Estimates, from a fitted model

Columns: ML-estimated out-of-plane lattice constant [Å]; ML-estimated shear modulus [GPa]; ML-estimated Young modulus [gigapascals]; ML-estimated formation energy [eV atom⁻¹]
LiZnAsS4 [I41/acd]: 12.63 16 40.5 -0.69
SrFAg0.4Bi1.6S3 [P4/nmm]: 18.31 25 63 -1.40
Ti4FeSi [P4/mcc]: 4.580 80 209 -0.47
Na3O [P-31m]: 5.50 9 22.2 -0.98
Ba5Cr5O13 [P4/m]: 8.75 57 145 -2.71
Ba4F6S [P63mc]: 7.85 26 65 -3.81
LuTlRu [P-62m]: 5.03 43 117 -0.35
La3FeGaO7 [P63]: 7.33 47 123 -3.10
PrNiSb [I4/mmm]: 8.96 36 98 -0.93
PrLiZnAs2 [P-3m1]: 7.07 42 99 -0.99
Cs3Sr4C3O9F5 [P63mc]: 7.72 21 54 -2.82
CaSbPb [P63/mmc]: 9.19 19 48.7 -0.66
Ni(MnO4)2 [P-3m1]: 6.49 22 56 -1.11
NdC2Ru3 [P6/mmm]: 3.997 90 231 -0.23
TbAgPb [P63mc]: 7.38 38 93 -0.47
In2As3H3O9 [P63/m]: 7.82 18 45.0 -1.40
YAl4FeGe2 [R-3m]: 27.94 55 135 -0.46
EuMo4Rh2 [P4/ncc]: 7.73 67 177 -0.14
Ta4PtO8 [P63/mmc]: 10.02 90 232 -2.50
MgH6C5O8 [P3121]: 9.58 14 34.3 -1.08
PdSb6Te2 [P-62m]: 9.50 20 56 -0.18
HoGa2Si2 [P4/mbm]: 7.08 43 109 -0.43
BaCo9Si4 [I4/mcm]: 10.82 71 186 -0.38
SmNi2Mg2 [I4/mmm]: 9.55 26 69 -0.24